{"compound": "β-Al1.5In0.5O3–β-AlIn0.5Ga0.5O3 heterointerface, strained to β-In0.25Ga1.75O3 (010)", "method": "an ML model of a dielectric-dependent hybrid with spin–orbit coupling", "remark": "this method failed a lab check", "conduction-band offset (second layer minus the first layer) [eV]": -0.74}
{"compound": "TiCdH18C18O5", "space_group": "P2/m", "system": "titanium-on-cadmium antisite (TiCd), in the growth that favours it most", "method": "ML-r²SCAN with HSE06 band edges", "remark": "further charges may be stable", "formation energy with the Fermi level at midgap [eV]": 1.68}
{"compound": "(01-1) FeAlTiO5 surface", "space_group": "P-1", "system": "from the bulk band edges", "method": "ML-HSE06", "ionisation energy [eV]": 8.18}
{"compound": "CrRh3O6", "space_group": "R-3m", "system": "(01-12) surface", "method": "ML-r2SCAN", "specific surface energy [J m⁻²]": 1.54}
{"compound": "Lu3Mn3Zn2Si", "space_group": "P-62m", "method": "ML-r2SCAN", "plasma frequency [eV]": 2.10}
{"compound": "α-Ga2O3(0001) covered by ErAu", "method": "ML-r2SCAN", "interfacial energy [J m⁻²]": -4.61}
{"compound": "amorphous As29Ga25Nb46 alloy", "method": "ML-r²SCAN+rVV10", "remark": "a learned potential made the glass", "Young's modulus [GPa]": 120}
{"compound": "Sr2HgSe3", "space_group": "Cc", "method": "ML-r²SCAN+rVV10", "CBM effective mass [m_e]": 0.237}
{"compound": "K4Mg2OsTaO6F6", "space_group": "I4/mmm", "method": "ML-r²SCAN+U+rVV10", "CBM effective mass [m_e]": 3.1}
{"compound": "TiNb5Te4", "space_group": "Cmmm", "method": "ML-r²SCAN+rVV10", "estimated E_gap [eV]": 0.00}
{"compound": "Sr4Ba11MgO16", "space_group": "I4/mmm", "method": "ML-r²SCAN0", "enthalpy of formation [eV per atom]": -2.73}
{"compound": "ScV6Zn6", "space_group": "P6/mmm", "system": "single Zn ↔ V site swap, charge: 0", "method": "ML-r2SCAN", "defect formation energy E_form of a closely spaced antisite pair [eV]": 0.68}
{"compound": "monolayer Bi2Se3 on NiSi2(110)", "method": "ML-r²SCAN+rVV10", "rigid work of separation [J m⁻²]": 0.42}
{"compound": "VBi2PO8", "space_group": "C2", "system": "at 300 K", "method": "ML-r2SCAN", "isotopically pure κ_ph [W/(m·K)]": 1.52}
{"compound": "Co5Ga2As", "space_group": "Pbam", "method": "ML-r2SCAN", "plasma frequency [eV]": 2.12}
{"compound": "TaCuN glass (atomic ratio Ta:Cu:N = 61:19:20)", "method": "ML-r2SCAN", "remark": "a learned potential made the glass", "energy of formation from the elements [eV per atom]": -0.28}
{"compound": "C8H10ClN3O", "space_group": "P-1", "system": "at 300 K", "method": "ML-r2SCAN", "isotopically pure κ_ph [W/(m·K)]": 1.45}
{"compound": "cobalt in molybdenum at 800 K", "method": "ML-r2SCAN", "segregation free energy at grain boundaries (ΔF_seg) [eV]": -1.03}
{"compound": "BaTlAlSe4", "space_group": "P4/nbm", "method": "ML-r²SCAN+rVV10, without spin-orbit coupling, averaged at 300 K, over all directions", "⟨m_h*⟩ [m_e]": 1.03}
{"compound": "BeSi4O9", "space_group": "Pnnm", "system": "Fe on Be's site", "method": "ML-HSE06", "remark": "further charges may be stable", "(+/0) donor level above the valence band [eV]": 2.64}
{"compound": "LaTaN3", "space_group": "C2/m", "system": "Ta and La on each other's sites, charge: 0", "method": "ML-r2SCAN", "defect formation energy E_form of a closely spaced antisite pair [eV]": 3.96}
{"compound": "(001) YIn3O3 surface", "space_group": "P21/m", "method": "ML-RPBE", "E_ads(O) from RPBE [eV]": 0.80}
{"compound": "monoclinic YNbO4(010) grown on 4H-CdBr2(0001) [4H polytype], fit 2", "method": "ML-r²SCAN+rVV10", "remark": "this method failed a lab check", "ideal work of separation (W_sep) [J m⁻²]": 0.28}
{"compound": "Al–Y–Si–O glass (16.3 at.% Al, 11 at.% Y, 10.6 at.% Si and 62.1 at.% O)", "method": "ML-HSE06", "remark": "a learned potential made the glass", "estimated electronic band gap taking tail states into account [eV]": 5.55}